Surrogate-model predictions

Compound  Method  Remark  W_sep [J/m2]
film of cubic ScPd₃(110) on hexagonal Ti₂AlC(0001)  ML-predicted r²SCAN+rVV10  -  4.39
Pm-3m VRh3(110) on Pnma GdScO3(100)  ML-predicted r²SCAN+rVV10  this method failed a lab check: work of separation  2.8
film of cubic CaTe(100) on tetragonal ZnF₂(100)  ML-predicted r²SCAN+rVV10  -  0.65
Fm-3m Cu(111) on Pm-3m LaSn3(110)  ML-predicted r²SCAN+rVV10  -  1.96
film of orthorhombic PtSi(100) on tetragonal ZnGeAs₂(100)  ML-predicted r²SCAN+rVV10  this method failed a lab check: work of separation  1.86
Imm2 Cu2GeTe3(121) on I4/mcm Hf2Ge(112)  ML-predicted r²SCAN+rVV10  -  2.64
film of tetragonal TiAl(001) on β-Ta₂N(11-2-1)  ML-predicted r²SCAN+rVV10  -  5
film of L12 VIr₃(110) on orthorhombic ZnSb(100)  ML-predicted r²SCAN+rVV10  this method failed a lab check: work of separation  3.01
film of hexagonal Mn₅Ge₃(10-10) on cubic AlAs(110)  ML-predicted r²SCAN+rVV10  this method failed a lab check: work of separation  1.34
film of β-Ta₂N(10-10) on face-centered cubic Ag(111)  ML-predicted r²SCAN+rVV10  -  2.57
film of tetragonal InBi(102) on rhombohedral HgIn(01-12)  ML-predicted r²SCAN+rVV10  -  0.73
film of B20 PdGa(110) on SiO₂(001) (P4₁2₁2)  ML-predicted r²SCAN+rVV10  this method failed a lab check: work of separation  1.44
Fddd TiSi2(001) on Pm-3m LaCd(111)  ML-predicted r²SCAN+rVV10  -  2.18
film of rhombohedral SmSI(0001) on hexagonal ZnS(0001)B  ML-predicted r²SCAN+rVV10  -  0.19
R-3m Bi(01-12) on Pmmn RuB2(110)  ML-predicted r²SCAN+rVV10  -  1.69
film of tetragonal CaHI(001) on orthorhombic Sb₂S₃(100)  ML-predicted r²SCAN+rVV10  -  0.15
film of cubic CaTe(100) on δ-ZnCl₂(010)  ML-predicted r²SCAN+rVV10  -  0.8
P63/mmc Re(10-11) on Pm-3m YPd3(111)  ML-predicted r²SCAN+rVV10  -  4.09
film of tetragonal Sn(100) on chalcopyrite-type CuPN₂(110)  ML-predicted r²SCAN+rVV10  this method failed a lab check: work of separation  1.18
film of hexagonal Ti(0001) on cubic NaBr(110)  ML-predicted r²SCAN+rVV10  this method failed a lab check: work of separation  0.79
Pm-3m ThTe(110) on Pnma LaGaO3(110)  ML-predicted r²SCAN+rVV10  this method failed a lab check: work of separation  1.86
film of monoclinic Al₂O₃(100) on cubic PtP₂(100)  ML-predicted r²SCAN+rVV10  -  0.4
film of cubic CoGa(110) on tetragonal CuInS₂(101)  ML-predicted r²SCAN+rVV10  this method failed a lab check: work of separation  1.29
film of hexagonal Dy(0001) on orthorhombic CaSO₄(100)  ML-predicted r²SCAN+rVV10  this method failed a lab check: work of separation  1.17